Machine-learning estimates, not calculations

zinc-blende Si0.5Ge0.5 (space group F-43m, cubic), C_Ge-P_Si associate, compositionally ordered alloy by estimated hybrid DFT (HSE06) -> binding energy (positive if they attract) (C_Ge(0) + P_Si(+1) + 2 e⁻ → C_Ge–P_Si(-1)) 0.25 eV
tetragonal SrTiO3 (space group I4/mcm), Ag on Ti's site next to interstitial Na by ML-estimated hybrid DFT (HSE06) -> binding energy (positive if they attract) (Ag_Ti(-1) + Na_i(+1) → Ag_Ti–Na_i(0)) 0.28 eV
alpha-Al2O3 (space group R-3c), Fe on Al's site next to Zn on Al's site by surrogate hybrid DFT (HSE06) -> binding energy (positive if they attract) (Fe_Al(+1) + Zn_Al(-1) → Fe_Al–Zn_Al(0)) 0.69 eV
cubic diamond (C), As_C-Zn_C associate by surrogate hybrid DFT (HSE06) -> binding energy (positive if they attract) (As_C(+1) + Zn_C(0) → As_C–Zn_C(+1)) 1.83 eV
quartz (SiO2) (space group P3_221, trigonal), Ca_Si-Si_i associate by ML-estimated hybrid DFT (HSE06) -> binding energy (positive if they attract) (Ca_Si(-2) + Si_i(+1) → Ca_Si–Si_i(-1)) 3.59 eV
4H-SiC (space group P6_3mc, hexagonal), N_Si-F_i associate by ML-estimated hybrid DFT (HSE06) -> binding energy (positive if they attract) (N_Si(0) + F_i(-1) → N_Si–F_i(-1)) 0.84 eV
α-GaN, Ge_Ga-Re_Ga associate by surrogate hybrid DFT (HSE06) -> binding energy (positive if they attract) (Fermi level at the conduction band's bottom) 0.46 eV
HfZrO4 (space group Pc), Re on Zr's site next to interstitial H, an ordered alloy by surrogate hybrid DFT (HSE06) -> binding energy (positive if they attract) (Re_Zr(0) + H_i(+1) → Re_Zr–H_i(+1)) 0.09 eV
zinc-blende GaAs (space group F-43m, cubic), In_Ga-Sb_Ga associate by surrogate hybrid DFT (HSE06) -> binding energy (positive if they attract) (between neutral defects) -0.02 eV
β-Si3N4, B_Si-Sc_Si associate by ML-predicted hybrid DFT (HSE06) -> binding energy (positive if they attract) (Fermi level at mid-gap) -0.42 eV
diamond cubic Si (space group Fd-3m, cubic), substitutional As neighboring an interstitial vanadium atom by ML-estimated hybrid DFT (HSE06) -> binding energy (positive if they attract) (As_Si(+1) + vanadium_i(0) + e⁻ → As_Si–vanadium_i(0)) 0.49 eV
monoclinic HfO2 (space group P21/c), C on Hf's site next to interstitial Mn by ML-predicted hybrid DFT (HSE06) -> binding energy (positive if they attract) (C_Hf(+1) + Mn_i(+4) → C_Hf–Mn_i(+5)) 2.2 eV
beta-Ga2O3, V_Ga-O_i associate by ML-hybrid DFT (HSE06) -> binding energy (positive if they attract) (between neutral defects) 2.35 eV
sinoite (Si2N2O), Cd_Si-O_N associate by ML-estimated hybrid DFT (HSE06) -> binding energy (positive if they attract) (Fermi level at the valence band's top) 0.94 eV
MgO (space group Fm-3m), B on Mg's site next to interstitial K by surrogate hybrid DFT (HSE06) -> binding energy (positive if they attract) (between neutral defects) 1.78 eV
wurtzite ZnO, Hf_Zn-Zn_i associate by ML-estimated hybrid DFT (HSE06) -> binding energy (positive if they attract) (Hf_Zn(+2) + Zn_i(+2) → Hf_Zn–Zn_i(+4)) -1.75 eV
monoclinic ZrO2, Be_Zr-Ge_Zr associate by ML-hybrid DFT (HSE06) -> binding energy (positive if they attract) (Be_Zr(-2) + Ge_Zr(-2) → Be_Zr–Ge_Zr(-4)) -0.17 eV
rutile SnO2, Hf_Sn-V_Sn associate by ML-predicted hybrid DFT (HSE06) -> binding energy (positive if they attract) (Hf_Sn(+1) + v_Sn(0) → Hf_Sn–v_Sn(+1)) 1.76 eV
Cu2O (space group Pn-3m), F on O's site next to Na on Cu's site by estimated hybrid DFT (HSE06) -> binding energy (positive if they attract) (F_O(-1) + Na_Cu(0) → F_O–Na_Cu(-1)) 0.42 eV
CuAu-I ordered In0.5Ga0.5As (space group P-4m2, tetragonal), Na_In-Se_As associate, compositionally ordered alloy by ML-predicted hybrid DFT (HSE06) -> binding energy (positive if they attract) (Na_In(-2) + Se_As(+1) → Na_In–Se_As(-1)) 0.97 eV
Ga1 In1 O4 Zn1 (space group P2/m, monoclinic), Hf_In-Sn_Zn associate, compositionally ordered alloy by ML-predicted hybrid DFT (HSE06) -> binding energy (positive if they attract) (Fermi level at the conduction band's bottom) -0.18 eV